# Predictions of a model fitted to DFT

1. TiN(001)/ScB2(10−11): ML-r2SCAN+rVV10 (remark: this method failed a lab check) work of separation 1.8 J m-2
2. Al2MgP4Sn in I-42m: ML-HSEsol static dielectric constant 10
3. MnIn2As2S2 in C2: ML-HSE06 high-frequency relative permittivity 9
4. FeLa2MgO6 in P2_1/c: ML-r²SCAN (remark: without LO-TO splitting) highest-frequency Γ mode without LO–TO splitting 672 cm⁻¹
5. In0.5625Al0.4375P/GaAs on In0.625Al0.375P(001): ML-HSE06 + SOC (remark: this method failed a lab check) VBO (first layer − the second layer) -0.8 eV
6. crystalline NiW on amorphous HfO2 with 7 O/nm² between them: ML-r²SCAN (remark: a learned potential made the glass; this method failed a lab check) effective work function 4.8 eV
7. AsFO4Sn in Pnma, fluorine vacancy defect: ML-DD-RSH-CAM (remark: further charges may be stable) (+1/0) defect level above the top of the valence band 5.8 eV
8. BCo3Hf (100) in Pm-3m: ML-r²SCAN surface energy γ 2.7 J m-2
9. Mg3O8V2 in P2_1/c, at a temperature of 300 K: ML-r2SCAN+U isotope-pure lattice thermal conductivity (LTC) 8 W/(m K)
10. ErGeO4Sc in Pnma: ML-r²SCAN (remark: without LO-TO splitting) highest-frequency Γ mode without LO–TO splitting 717 cm⁻¹
11. Mg3ZnSe4 in P-43m, at 300 K: ML-r²SCAN isotope-pure lattice thermal conductivity (LTC) 16 W/(m K)
12. amorphous As60Ti40 oxide: ML-r²SCAN (remark: a learned potential made the glass) energy of formation -2.3 eV atom⁻¹